{"formula": "TaN/ZnTe(001) Schottky junction", "xc": "ML-r2SCAN", "interface energy [J m⁻²]": -0.47}
{"formula": "Au3Cu3P2Se8", "sg": "P-1, #2", "case": "neutral missing Se atom, in the selenium-rich limit", "xc": "ML-r2SCAN", "E_form [eV]": 1.03}
{"formula": "Ag2Se4SiSr", "sg": "P-42m, #111", "case": "(111) face", "xc": "ML-r2SCAN", "ionisation energy [eV]": 4.91}
{"formula": "MgO6PtSr3", "sg": "R-3c, #167", "case": "N incorporated on the O sublattice", "xc": "ML-HSE06", "remark": "further charges may be stable", "charge-state transition level (+/0) referenced to the VBM [eV]": 0.87}
{"formula": "magnesium ditelluride (MgTe2)", "sg": "Pa-3, #205", "case": "Sb incorporated on the Te sublattice", "xc": "ML-r2SCAN+rVV10 with HSE06 band edges", "remark": "further charges may be stable", "charge-state transition level (0/-) referenced to the VBM [eV]": 0.50}
{"formula": "Au(100)/1L-PbI2 junction", "xc": "ML-r2SCAN+rVV10 with HSE06 band edges", "remark": "this method failed a lab check", "Schottky barrier Φn [eV]": 0.24}
{"formula": "Ti4Al2Tl2Ga2O15", "sg": "P21/c", "xc": "ML-r2SCAN", "hole effective mass [m0]": 6.0}
{"formula": "AgPt3Ti2", "sg": "Pma2, #28", "xc": "ML-r2SCAN", "modulus of rigidity (G) [GPa]": 66}
{"formula": "bilayer V2TeI2", "xc": "ML-r2SCAN+rVV10", "remark": "this method failed a lab check", "work of adhesion [J m⁻²]": 0.248}
{"formula": "ZnO/InxGa1−xN (x = 0.375) on ZnO(10−10)", "xc": "ML-HSE06+SOC", "remark": "this method failed a lab check", "valence band offset of ZnO with respect to In0.375Ga0.625N [eV]": -0.26}
{"formula": "ZnSiN2", "sg": "I-42d", "xc": "ML-r2SCAN", "mean linear CTE at 300 K [×10⁻⁶ K⁻¹]": 3.8}
{"formula": "amorphous Hf50Nb24B23N3 (2.765 g/cm3)", "xc": "ML-r2SCAN+rVV10", "remark": "a learned potential made the glass", "Young's modulus of elasticity [GPa]": 169}
{"formula": "HO8P2RbZn2", "sg": "P-1, #2", "case": "F incorporated on the O sublattice, optimal growth conditions for forming the defect", "xc": "ML-r2SCAN with HSE06 band edges", "remark": "further charges may be stable", "energy of defect formation with the Fermi level at the gap centre [eV]": 1.28}
{"formula": "Ta(100) on top of RbN3(001)", "xc": "ML-r2SCAN+rVV10", "remark": "this method failed a lab check", "interfacial work of separation [J m⁻²]": 2.74}
{"formula": "Dy2ZrN3", "sg": "P-3m1", "case": "(0001) surface", "xc": "ML-r2SCAN", "adsorption energy of OH calculated with the r²SCAN functional [eV]": -2.84}
{"formula": "P63/mmc WS2(0001) on Pnma SrSnO3(010)", "xc": "ML-r2SCAN+rVV10 with HSE06 band edges", "valence band offset of WS2 with respect to SrSnO3 [eV]": 1.26}
{"formula": "Sr4Y2Zn9Ag3", "sg": "P-31m", "xc": "ML-r2SCAN", "ωp [eV]": 3.34}
{"formula": "PrB6(111) on top of Ta3N5(001)", "xc": "ML-r2SCAN+rVV10", "remark": "this method failed a lab check", "interfacial work of separation [J m⁻²]": 1.62}
{"formula": "Au(111)/1L-HfS2 junction", "xc": "ML-r2SCAN+rVV10", "work of adhesion W_adh for rigid separation [J m⁻²]": 0.53}
{"formula": "Ba3GeLa3SiTe4", "sg": "Cmc21, #36", "xc": "ML-HSE06", "predicted E_gap [eV]": 0.00}
{"formula": "P31c Si3N4(10-10) on P-3m1 CaZn2As2(10-11)", "xc": "ML-r2SCAN+rVV10", "remark": "this method failed a lab check", "interfacial work of separation [J m⁻²]": 1.52}
{"formula": "low-temperature tetragonal MgO4Ti2", "case": "(102) face", "xc": "ML-r2SCAN", "specific surface energy [J m⁻²]": 1.44}
{"formula": "zinc orthotitanate (Zn2TiO4)", "sg": "Imma, #74", "case": "B in an interstitial position", "xc": "an ML model of the study of a defect (r2SCAN, against HSE06's band edges, with one trapped carrier's self-interaction removed)", "remark": "further charges may be stable", "formation energy of the defect with the Fermi level at mid-gap, under growth conditions that favour it [eV]": -0.93}
{"formula": "CrLiO4Si", "sg": "Imma, #74", "xc": "ML-r2SCAN+U", "remark": "without LO-TO splitting", "highest optical phonon frequency at Γ [cm⁻¹]": 856}
{"formula": "amorphous Nb46As19Te35", "xc": "ML-r2SCAN", "remark": "a learned potential made the glass", "DC dielectric constant": 20.2}
{"formula": "monolayer GaSe on PdBi2", "xc": "ML-r2SCAN+rVV10 with HSE06 band edges", "remark": "this method failed a lab check", "Schottky barrier Φn [eV]": 0.51}
{"formula": "HoOF", "sg": "R-3m", "case": "O on F's site", "xc": "ML-DD-RSH-CAM", "remark": "further charges may be stable; 4f levels left out", "charge-state transition level (0/-) referenced to the VBM [eV]": 2.46}
{"formula": "Zr2Ag on Si(110), with segregated As", "xc": "ML-r2SCAN with HSE06 band edges", "remark": "this method failed a lab check", "Schottky barrier Φn [eV]": 0.31}
{"formula": "Co2MnSn3", "sg": "Cmmm, #65", "case": "neutral missing Sn atom, in the tin-rich limit", "xc": "ML-r2SCAN", "E_form [eV]": 1.56}
{"formula": "ordered ZnSn0.5Si0.5N2", "sg": "Pc, #7", "xc": "ML-r2SCAN", "remark": "without LO-TO splitting", "highest optical phonon frequency at Γ [cm⁻¹]": 833}
{"formula": "W(111)/1L-arsenene junction", "xc": "ML-r2SCAN+rVV10", "work of adhesion W_adh for rigid separation [J m⁻²]": 4.85}
{"formula": "Mo", "sg": "Im-3m", "case": "dilute In solute", "xc": "ML-r2SCAN", "solution energy referenced to the solute's elemental chemical potential [eV]": 0.84}